Machine-learning estimates, not calculations

Q: What does ML-estimated HSE06 hybrid DFT give for the Cr interstitial neighboring the N interstitial in diamond cubic Si (Fd-3m, no. 227)?
A: The pairing energy for Cr(i)^{+} + N(i)^{-} → (Cr(i)–N(i))^{0} (energy cost of separating the pair) is 1.89 eV.

Task: estimate the ML-predicted HSE06 hybrid DFT result for Zr-site Ta neighboring Zr-site Ti in HfZrO4 (Pc, no. 7) (ordered alloy phase).
Answer: pairing energy for Ta(Zr)^{+} + Ti(Zr)^{0} → (Ta(Zr)–Ti(Zr))^{+} (energy cost of separating the pair) 0.12 eV

Q: What does surrogate HSE06 hybrid DFT give for Ca on Si's site next to Ga on O's site in α-quartz SiO2 (P3221)?
A: The pairing energy for neutral pair from neutral constituents (energy cost of separating the pair) is 6.61 eV.

Task: estimate the ML-estimated HSE06 hybrid DFT result for In-site Na neighboring In-site Na in cubic In2O3.
Answer: pairing energy for Na(In)^{2-} + Na(In)^{2-} → (Na(In)–Na(In))^{4-} (energy cost of separating the pair) -1.49 eV

Task: estimate the ML-HSE06 hybrid DFT result for Si on C's site next to Zn on Si's site in 4H-SiC (P63mc).
Answer: pairing energy for Si(C)^{+} + Zn(Si)^{0} → (Si(C)–Zn(Si))^{+} (energy cost of separating the pair) 2.13 eV

Task: estimate the surrogate HSE06 hybrid DFT result for Zn-site Lu neighboring Zn-site Mn in sphalerite ZnTe.
Answer: pairing energy for Lu(Zn)^{+} + Mn(Zn)^{0} → (Lu(Zn)–Mn(Zn))^{+} (energy cost of separating the pair) 0.17 eV

Q: What does ML-estimated HSE06 hybrid DFT give for Cd-site Fe neighboring Te-site S in zinc-blende CdTe?
A: The pairing energy for Fermi level at the conduction band minimum (energy cost of separating the pair) is 0.15 eV.

Q: What does surrogate HSE06 hybrid DFT give for Ba on Hf's site next to interstitial N in monoclinic HfO2 (P21/c)?
A: The pairing energy for Fermi level at the conduction band minimum (energy cost of separating the pair) is -0.73 eV.

Q: What does ML-estimated HSE06 hybrid DFT give for interstitial Be next to interstitial Fe in θ-Al2O3 (C2/m)?
A: The pairing energy for neutral pair from neutral constituents (energy cost of separating the pair) is 0.57 eV.

Q: What does estimated HSE06 hybrid DFT give for Ge-site Ti neighboring Ge-site W in α-quartz GeO2?
A: The pairing energy for Ti(Ge)^{0} + W(Ge)^{0} → (Ti(Ge)–W(Ge))^{0} (energy cost of separating the pair) is 0.21 eV.

Q: What does ML-predicted HSE06 hybrid DFT give for the Co interstitial neighboring the Co interstitial in CuAu-type InGaAs2 (ordered alloy phase)?
A: The pairing energy for neutral pair from neutral constituents (energy cost of separating the pair) is -0.11 eV.

Task: estimate the ML-predicted HSE06 hybrid DFT result for Ag on Sn's site next to Mg on Sn's site in rutile SnO2 (P42/mnm).
Answer: pairing energy for Ag(Sn)^{2-} + Mg(Sn)^{2-} → (Ag(Sn)–Mg(Sn))^{4-} (energy cost of separating the pair) -1 eV

Q: What does ML-HSE06 hybrid DFT give for the F interstitial neighboring the N interstitial in A-type La2O3?
A: The pairing energy for F(i)^{-} + N(i)^{-} → (F(i)–N(i))^{2-} (energy cost of separating the pair) is 0.16 eV.

Q: What does ML-HSE06 hybrid DFT give for B-site Sb neighboring B-site Si in h-BN?
A: The pairing energy for neutral pair from neutral constituents (energy cost of separating the pair) is 0.69 eV.

Q: What does surrogate HSE06 hybrid DFT give for Hf on Mg's site next to Li on Mg's site in MgO (Fm-3m)?
A: The pairing energy for Hf(Mg)^{+} + Li(Mg)^{-} → (Hf(Mg)–Li(Mg))^{0} (energy cost of separating the pair) is 0.59 eV.

Task: estimate the ML-predicted HSE06 hybrid DFT result for Te on Se's site next to interstitial Co in zinc-blende ZnSe (F-43m).
Answer: pairing energy for Te(Se)^{0} + Co(i)^{+} → (Te(Se)–Co(i))^{+} (energy cost of separating the pair) 0.17 eV

Task: estimate the surrogate HSE06 hybrid DFT result for Cl on As's site next to Mo on Ga's site in zinc-blende GaAs (F-43m).
Answer: pairing energy for Cl(As)^{2+} + Mo(Ga)^{0} → (Cl(As)–Mo(Ga))^{2+} (energy cost of separating the pair) 0.59 eV

Q: What does ML-HSE06 hybrid DFT give for Ga-site Sn neighboring the F interstitial in beta-Ga2O3?
A: The pairing energy for neutral pair from neutral constituents (energy cost of separating the pair) is 3.43 eV.

Task: estimate the ML-estimated HSE06 hybrid DFT result for In-site Mn neighboring In-site Sr in zinc-blende InP.
Answer: pairing energy for Mn(In)^{0} + Sr(In)^{-} → (Mn(In)–Sr(In))^{-} (energy cost of separating the pair) 0.25 eV

Q: What does ML-HSE06 hybrid DFT give for Be-site Li neighboring an O vacancy defect in wurtzite BeO?
A: The pairing energy for Fermi level at the conduction band minimum (energy cost of separating the pair) is -2.15 eV.

Task: estimate the ML-predicted HSE06 hybrid DFT result for Mn at a substitutional site neighboring Pt at a substitutional site in C (Fd-3m, no. 227).
Answer: pairing energy for Mn(C)^{+} + Pt(C)^{+} → (Mn(C)–Pt(C))^{2+} (energy cost of separating the pair) 2.43 eV

Q: What does estimated HSE06 hybrid DFT give for B on Sc's site next to P on Sc's site in cubic Sc2O3 (Ia-3)?
A: The pairing energy for neutral pair from neutral constituents (energy cost of separating the pair) is 1.17 eV.

Q: What does estimated HSE06 hybrid DFT give for Zr-site Ca neighboring an O vacancy defect in ZrSiO4 (I4_1/amd, no. 141)?
A: The pairing energy for Ca(Zr)^{2-} + Vac(O)^{0} → (Ca(Zr)–Vac(O))^{2-} (energy cost of separating the pair) is 0.3 eV.

Task: estimate the estimated HSE06 hybrid DFT result for Zn-site Ge neighboring the Mn interstitial in zincite (ZnO).
Answer: pairing energy for Fermi level at the valence band maximum (energy cost of separating the pair) -2.35 eV